Predictions of a model fitted to DFT for materials that may not exist (not first-principles results):

With ML-r2SCAN+rVV10, we obtain for tetragonal La2NSbSr (P4/mmm, #123) a spectral reflectance R(λ) at 450 nm of 28.5 %. Calculations on orthorhombic Cu5Sn3 (Cmmm, #65) with ML-r2SCAN meta-GGA yield a spectral reflectance R(λ) at 450 nm of 67.9 %. With ML-r2SCAN meta-GGA, we obtain for La4RuSi (C2/c) a spectral reflectance R(λ) at 450 nm of 53.1 %. Calculations on monoclinic Mg2Si4Sr3 (C2/m, #12) with ML-r2SCAN meta-GGA yield a spectral reflectance R(λ) at 450 nm of 45.2 %.